Rough figures, taken from calculations and perturbed at random

β-Ga2O3 in C2/m, Cl on O's site next to Mg on Ga's site / approximate HSE06 / transition level above valence band (+1/0) 0.47 eV
hafnium zirconium oxide (HfZrO4) in Pc, complex formed by Y on the Hf site and Ti on the Hf site, ordered arrangement of the alloy atoms / approximate HSE06 / transition level above valence band (0/-1) 0.23 eV
α-Al2O3 in R-3c, complex formed by an Al vacancy defect and Zn on the Al site / approximate HSE06 (remark: Zn_Al–v_Al(0) can rearrange into a lower defect; Zn_Al–v_Al can rearrange into a lower defect) / transition level above valence band (0/-1) 0.8 eV
α-quartz SiO2 in P3221, Ge on Si's site next to a vacancy of Si / approximate HSE06 (remark: Ge_Si–v_Si(-1) may not be converged; Ge_Si–v_Si can rearrange into a lower defect) / transition level above valence band (0/-1) 3.68 eV
bixbyite In2O3 in Ia-3, complex formed by interstitial H and Mo on the In site / approximate HSE06 / transition level above valence band (+4/+3) 1.03 eV
zinc telluride (ZnTe) in F-43m, complex formed by a Te vacancy defect and Al on the Zn site / approximate HSE06 (remark: Al_Zn–v_Te can rearrange into a lower defect) / transition level above valence band (+3/+1) 0.03 eV
ZrSiO4 in I4_1/amd, complex formed by an O vacancy defect and Al on the Si site / approximate HSE06 / transition level above valence band (+2/+1) 0.63 eV
monoclinic ZrO2 in P21/c, Cl on O's site next to Y on Zr's site / approximate HSE06 (remark: the host may rearrange around Cl_O–Y_Zr(+2)) / transition level above valence band (+2/0) 0.67 eV
o-HfO2 in Pca2_1, complex formed by Ti on the Hf site and C on the O site / approximate HSE06 / transition level above valence band (-3/-4) 5.9 eV
cubic InP in F-43m, complex formed by a P antisite on the In site and a P antisite on the In site / approximate HSE06 (remark: at or just beyond a band edge in HSE06) / transition level above valence band (+3/+2) -0.02 eV
zinc-blende GaAs in F-43m, N on As's site next to Te on As's site / approximate HSE06 (remark: the host may rearrange around N_As–Te_As(-1); at or just beyond a band edge in HSE06) / transition level above valence band (+1/-1) 0.8 eV
zinc-blende SiGe in F-43m, Sn on Ge's site next to a vacancy of Si, an ordered alloy / approximate HSE06 / transition level above valence band (+1/0) -0.55 eV
magnesium oxide (MgO) in Fm-3m, complex formed by an O vacancy defect and Na on the Mg site / approximate HSE06 / transition level above valence band (0/-1) 4.47 eV
alpha-quartz GeO2 in P3121, Al on Ge's site next to F on O's site / approximate HSE06 (remark: Al_Ge–F_O(-2) is lower with its parts further apart) / transition level above valence band (0/-2) 5.52 eV
rutile SnO2, complex formed by a Sn vacancy defect and Ta on the Sn site / approximate HSE06 (remark: Ta_Sn–v_Sn(+2) can rearrange into a lower defect; the host may rearrange around Ta_Sn–v_Sn(+2); a lower state of Ta_Sn–v_Sn(+2) may be missing; Ta_Sn–v_Sn(+1) can rearrange into a lower defect; the host may rearrange around Ta_Sn–v_Sn(+1); Ta_Sn–v_Sn can rearrange into a lower defect) / transition level above valence band (+2/+1) 1.29 eV
2H-AlN, complex formed by Hf on the Al site and Ga on the Al site / approximate HSE06 / transition level above valence band (0/-1) 4.96 eV
C in Fd-3m, Mg on C's site next to O on C's site / approximate HSE06 / transition level above valence band (-1/-2) 4.09 eV
romarchite (SnO), complex formed by Y on the Sn site and F on the O site / approximate HSE06 (remark: F_O–Y_Sn(+2) has rearranged away from the named sites; F_O–Y_Sn(0) has rearranged away from the named sites) / transition level above valence band (+2/0) 0.11 eV
cubic BAs in F-43m, As antisite on the B site / approximate HSE06 / transition level above valence band (+1/0) 1.55 eV
hexagonal La2O3, complex formed by N on the O site and F on the O site / approximate HSE06 (remark: the host may rearrange around F_O–N_O(+5); F_O–N_O(+5) may not be converged; F_O–N_O(+3) has rearranged away from the named sites; the host may rearrange around F_O–N_O(+3)) / transition level above valence band (+5/+3) 1.51 eV
fluorite CaF2, complex formed by La on the Ca site and La on the Ca site / approximate HSE06 (remark: the host may rearrange around La_Ca–La_Ca(-1)) / transition level above valence band (0/-1) 8.24 eV
hafnon (HfSiO4), complex formed by La on the Hf site and Al on the Si site / approximate HSE06 (remark: Al_Si–La_Hf can rearrange into a lower defect) / transition level above valence band (0/-1) 0.45 eV
indium gallium zinc oxide (InGaZnO4) in P2/m, complex formed by an In vacancy defect and Sn on the In site, ordered arrangement of the alloy atoms / approximate HSE06 (remark: the host may rearrange around Sn_In–v_In(+1)) / transition level above valence band (+1/-1) 1.26 eV
Si-I, complex formed by interstitial N and a C substitutional / approximate HSE06 / transition level above valence band (+1/0) 0.51 eV
4H-SiC in P6_3mc, complex formed by Ge on the Si site and F on the C site / approximate HSE06 / transition level above valence band (0/-1) 2.93 eV
hexagonal BN, complex formed by C on the N site and C on the B site / approximate HSE06 / transition level above valence band (0/-1) 5.49 eV
CuAu-I ordered InGaAs2 in P-4m2, Sn on In's site next to a vacancy of As, an ordered alloy / approximate HSE06 / transition level above valence band (+2/0) 0.23 eV
wurtzite GaN in P6_3mc, complex formed by S on the N site and C on the N site / approximate HSE06 / transition level above valence band (+1/0) 0.21 eV
beta-Si3N4, complex formed by P on the Si site and C on the N site / approximate HSE06 / transition level above valence band (+1/0) 0.9 eV
B4 ZnO, complex formed by S on the O site and Cu on the Zn site / approximate HSE06 (remark: Cu_Zn–S_O(+4) may not be converged; Cu_Zn–S_O can rearrange into a lower defect) / transition level above valence band (+4/+2) 0.44 eV
zinc-blende CdTe in F-43m, Na on Cd's site next to a vacancy of Cd / approximate HSE06 / transition level above valence band (-1/-3) 0.93 eV